Machine-learning estimates, not calculations

Pb(001)/andalusite-structured Al2SiO5(001) | ML-estimated r2SCAN+rVV10 (remark: this method failed a lab check: a work of adhesion's change between two substrates) | work of separation: 0.43 J m-2
P-1 Nb2Se9(010) on I-42d CdSiAs2(101) | ML-estimated r2SCAN+rVV10 | work of separation: 0.45 J m-2
P-6m2 ZrTe(10-11) on P21/c MoO2(100) | ML-estimated r2SCAN+rVV10 | work of separation: 2.66 J m-2
Im-3m Fe(110) on F-43m ScNiBi(110) | ML-estimated r2SCAN+rVV10 (remark: this method failed a lab check: work of separation) | work of separation: 2.84 J m-2
In(101)/Ta3B2(110) stack | ML-estimated r2SCAN+rVV10 | work of separation: 3.12 J m-2
ScAlN2(010) [wurtzite (10-10)]/HfO2(001) (Pbca) stack | ML-estimated r2SCAN+rVV10 | work of separation: 2.35 J m-2
Ag2F(10-10)/YB4(100) stack | ML-estimated r2SCAN+rVV10 | work of separation: 2.41 J m-2
Re(0001)/rutile-structured RuO2(101) | ML-estimated r2SCAN+rVV10 (remark: this method has passed no lab check, and failed one on pairs that react) | work of separation: 3.48 J m-2
AuSn4(010)/Ti5Al2C3(0001) stack | ML-estimated r2SCAN+rVV10 | work of separation: 3.39 J m-2
NbSe2(0001)/MoSi2(101) stack | ML-estimated r2SCAN+rVV10 | work of separation: 1.28 J m-2
YSi(001)/TiTc(100) stack | ML-estimated r2SCAN+rVV10 | work of separation: 3.98 J m-2
Nb(110)/B-type pentoxide-structured Ta2O5(111) | ML-estimated r2SCAN+rVV10 (remark: this method failed a lab check: a work of adhesion's change between two substrates) | work of separation: 2.14 J m-2